Surrogate-model predictions

- SiC (space group F-43m), Zr_C-V_C pair [0], 3C: ML-estimated r2SCAN kinetic barrier to long-range diffusion 5.54 eV
- alpha-quartz SiO2 (space group P3221), vacancy left by a missing Si atom immediately neighbouring K substituting for Si: surrogate HSE06 energy released by the reaction K_Si(-3) + v_Si(-2) → K_Si–v_Si(-5) -0.02 eV
- α-Al2O3 (space group R-3c), aluminum vacancy next to a Ni_i interstitial: surrogate HSE06 binding energy associated with v_Al(-1) + Ni_i(+2) → v_Al–Ni_i(+1) 4.17 eV
- diamond cubic Si (space group Fd-3m), 1NN complex of an interstitial Si atom with the Si interstitial: estimated HSE06 fixed-charge binding energy for Si_i(0) + Si_i(+1) → Si_i–Si_i(+1) 3.39 eV
- wurtzite GaN, vacant N site beside Lu replacing a Ga atom: ML-estimated HSE06 (remark: shallow levels aren't counted) E_C − ε(+3/+2) 2.91 eV
- monoclinic HfO2 (space group P21/c), Al on Hf's site next to Na on Hf's site: ML-HSE06 binding energy associated with Al_Hf(-1) + Na_Hf(0) → Al_Hf–Na_Hf(-1) 1.35 eV